Estimated by a model fitted to DFT

According to ML-estimated r2SCAN+rVV10, Fm-3m TaC(100) on Cmcm TlI(001) (remark: this method failed a lab check: work of separation) has an ideal work of separation of 0.72 J/m2.

According to ML-estimated r2SCAN+rVV10, Cmcm YSi(010) on P-3m1 MgAl2C2(0001) (remark: this method failed a lab check: work of separation) has an ideal work of separation of 1.43 J/m2.

At the ML-estimated r2SCAN+rVV10 level, TiNiSn (110) on top of LaInO₃ (100) shows an ideal work of separation of 2.55 J/m2.

According to ML-estimated r2SCAN+rVV10, Nb (110) on top of In₂Si₂O₇ (010) (remark: this method failed a lab check: work of separation) has an ideal work of separation of 2.76 J/m2.

According to ML-estimated r2SCAN+rVV10, CoSn₂ (101) on top of Pd₃Te₂ (021) has an ideal work of separation of 1.92 J/m2.

According to ML-estimated r2SCAN+rVV10, Pd(111) on CaWO4(112) (scheelite structure) (remark: this method failed a lab check: a work of adhesion's change between two substrates) has an ideal work of separation of 0.8 J/m2.

According to ML-estimated r2SCAN+rVV10, Co₂FeAl (111) on top of PbTi₃O₇ (100) (remark: this method failed a lab check: work of separation) has an ideal work of separation of 1.31 J/m2.

At the ML-estimated r2SCAN+rVV10 level, CdCl₂ (0001) on top of Ag₃AsS₄ (010) shows an ideal work of separation of 0.23 J/m2.

According to ML-estimated r2SCAN+rVV10, CoGa (110) on top of Ni₂In₃ (011̄1) has an ideal work of separation of 2.33 J/m2.

According to ML-estimated r2SCAN+rVV10, Ni (100) on top of La₂GeI₂ (0001) (remark: this method failed a lab check: work of separation) has an ideal work of separation of 0.6 J/m2.

At the ML-estimated r2SCAN+rVV10 level, NiAl(110) on NaTaO3(120) (orthorhombic perovskite structure) (remark: this method failed a lab check: a work of adhesion's change between two substrates) shows an ideal work of separation of 0.76 J/m2.

At the ML-estimated r2SCAN+rVV10 level, Im-3m W(100) on R-3m AgInO2(01-12) (remark: this method failed a lab check: work of separation) shows an ideal work of separation of 3.17 J/m2.

At the ML-estimated r2SCAN+rVV10 level, CaZrO₃ (100) on top of LaTaO₄ (100) shows an ideal work of separation of 1.37 J/m2.

At the ML-estimated r2SCAN+rVV10 level, NiSb₂ (101) on top of Ir₂Si (001) shows an ideal work of separation of 2.25 J/m2.

According to ML-estimated r2SCAN+rVV10, CoAl (110) on top of Pb₂ZrTiO₆ (100) [perovskite (110)] (remark: this method failed a lab check: work of separation) has an ideal work of separation of 1.79 J/m2.

At the ML-estimated r2SCAN+rVV10 level, PtAl (110) on top of ferroelectric orthorhombic ZrO₂ (100) (remark: this method failed a lab check: work of separation) shows an ideal work of separation of 1.6 J/m2.

At the ML-estimated r2SCAN+rVV10 level, Pm-3m Ni3Si(111) on Pm-3m FeNi3(110) shows an ideal work of separation of 4.03 J/m2.

At the ML-estimated r2SCAN+rVV10 level, P21/c Co2Al9(101) on F-43m NiMnSb(111) shows an ideal work of separation of 3.02 J/m2.

According to ML-estimated r2SCAN+rVV10, Ti₅Te₄ (110) on top of tetragonal ZrO₂ (100) (remark: this method failed a lab check: work of separation) has an ideal work of separation of 0.98 J/m2.

According to ML-estimated r2SCAN+rVV10, Ti₅Si₄ (100) on top of Dy (101̄1) has an ideal work of separation of 2.92 J/m2.

According to ML-estimated r2SCAN+rVV10, Pm (0001) on top of Ti₈C₅ (011̄2) has an ideal work of separation of 2.58 J/m2.

According to ML-estimated r2SCAN+rVV10, Fe (110) on Mo₂N (100) (remark: this method has passed no lab check, and failed one on pairs that react) has an ideal work of separation of 4.05 J/m2.

According to ML-estimated r2SCAN+rVV10, F-43m AlSb(100) on Pnnm PtO2(110) has an ideal work of separation of 3.36 J/m2.

At the ML-estimated r2SCAN+rVV10 level, YbPd (110) on top of BaNiO₃ (112̄0) (remark: this method failed a lab check: work of separation) shows an ideal work of separation of 2.24 J/m2.

At the ML-estimated r2SCAN+rVV10 level, Ni (100) on top of NdZn (110) shows an ideal work of separation of 3.42 J/m2.

At the ML-estimated r2SCAN+rVV10 level, TaNi₂ (110) on top of TaRu (101) shows an ideal work of separation of 4.84 J/m2.

At the ML-estimated r2SCAN+rVV10 level, Pm-3m ScRh3(111) on Fm-3m Ca(100) shows an ideal work of separation of 2.32 J/m2.

At the ML-estimated r2SCAN+rVV10 level, Au (110) on top of In (001) shows an ideal work of separation of 2.15 J/m2.

At the ML-estimated r2SCAN+rVV10 level, FeNi₃ (100) on top of SrGd₂O₄ (001) (remark: this method failed a lab check: work of separation) shows an ideal work of separation of 1.56 J/m2.

According to ML-estimated r2SCAN+rVV10, Nb(110) on Pd2Si(10−11) (Fe2P structure) (remark: this method has passed no lab check, and failed one on pairs that react) has an ideal work of separation of 3.46 J/m2.

According to ML-estimated r2SCAN+rVV10, K₂HgO₂ (001) on top of NaInS₂ (101̄4) has an ideal work of separation of 0.47 J/m2.

At the ML-estimated r2SCAN+rVV10 level, Hf (101̄1) on top of Er (0001) shows an ideal work of separation of 2.96 J/m2.